Machine-learning estimates, not calculations

orthorhombic NiGe(011) on top of hcp Er(10-11) | estimated r2SCAN+rVV10 | work of separation: 3.44 J/m²
A15 Cr3Si(110) on top of monoclinic Ga4GeO8(001) | estimated r2SCAN+rVV10 (remark: this method failed a lab check: work of separation) | work of separation: 3.26 J/m²
Fm-3m Co2FeAl(110) on Fm-3m NaI(110) | estimated r2SCAN+rVV10 (remark: this method failed a lab check: work of separation) | work of separation: 0.58 J/m²
P4/mbm Hf3Ge2(100) on I4/mmm Y2BiO2(101) | estimated r2SCAN+rVV10 | work of separation: 2.66 J/m²